Surrogate-model predictions

When a defect pair of a germanium-on-gallium substitution and interstitial gallium in wurtzite GaN (#186) is calculated with ML-estimated DFT-HSE06 (remark: shallow levels aren't counted), the trap level Et − Ev (0/+2) is 2.9 eV.

When a defect pair of a gallium-on-oxygen antisite and a nitrogen-on-oxygen substitution in monoclinic Ga2O3 is calculated with surrogate DFT-HSE06 (remark: shallow levels aren't counted), the trap level Et − Ev (+2/+4) is 1.69 eV.

When N on O's site next to interstitial Cu in wurtzite BeO (P63mc) is calculated with ML-predicted DFT-HSE06 (remark: shallow levels aren't counted), the trap level Et − Ev (−2/0) is 8.33 eV.

When a defect pair of a sodium-on-zinc substitution and a sodium-on-zinc substitution in B4 ZnO is calculated with ML-estimated DFT-HSE06 (remark: shallow levels aren't counted), the trap level Et − Ev (−2/−1) is 0.49 eV.

We ran ML-DFT-HSE06 on a defect pair of a copper-on-hafnium substitution and potassium in an interstitial position in baddeleyite-type HfO2 (remark: shallow levels aren't counted) and found that its trap level Et − Ev (−2/−1) is 2.83 eV.

When a defect pair of iron in an interstitial position and oxygen in an interstitial position in 2H-AlN is calculated with estimated DFT-HSE06 (remark: shallow levels aren't counted), the trap level Et − Ev (0/+1) is 2.52 eV.

When a defect pair of a beryllium-on-carbon substitution and oxygen in an interstitial position in 4H-SiC is calculated with ML-predicted DFT-HSE06 (remark: shallow levels aren't counted), the trap level Et − Ev (−2/−1) is 2.41 eV.

We ran ML-estimated DFT-HSE06 on a defect pair of a silver-on-cerium substitution and a chlorine-on-oxygen substitution in ceria (CeO2) (#225) (remark: shallow levels aren't counted) and found that its trap level Et − Ev (0/+1) is 0.76 eV.